Neural-network predictions for known or invented materials (not first-principles results):

Q: What does ML-r2SCAN+rVV10 give for a-Si<sub>0.41</sub>Na<sub>0.29</sub>P<sub>0.21</sub>Al<sub>0.09</sub>O<sub>1.625</sub> (remark: a learned potential made the glass)?
A: The modulus of elasticity is 49 GPa.

Q: What does ML-r2SCAN give for amorphous Ti30Fe45P17C8 (remark: a learned potential made the glass)?
A: The mass density is 6.0 g/cm³.

Q: What does ML-r2SCAN+rVV10 give for a film of Nb(110) on Ca-terminated CaZrO<sub>3</sub>(010) (remark: this method failed a lab check)?
A: The separation work is 1.5 J m-2.

Task: estimate the ML-r2SCAN result for Sc<sub>3</sub>PdRh<sub>2</sub> (space group P4/mmm, no. 123).
Answer: incompressibility 139 GPa

Q: What does ML-HSE06 give for Mn(HVO4)(H2VO4)·H2O (space group P21/c)?
A: The predicted bandgap is 2.6 eV.

Task: estimate the ML-r2SCAN result for the (100) surface of Cu<sub>3</sub>SbSe<sub>4</sub> (space group Pmn2<sub>1</sub>, no. 31).
Answer: E<sub>surf</sub> 0.3 J m-2

Task: estimate the ML-r2SCAN, from the Fermi surface result for ThSn<sub>3</sub> (space group P6<sub>3</sub>/mmc, no. 194).
Answer: ⟨ω<sub>p</sub>⟩ 5.4 eV

Q: What does ML-r2SCAN+rVV10 give for ordered K<sub>3</sub>AsSe<sub>1.5</sub>S<sub>1.5</sub> (space group Pmma, no. 51)?
A: The isotopically pure average lattice thermal conductivity at 300 K (r2SCAN, BTE) is 0.6 W m⁻¹ K⁻¹.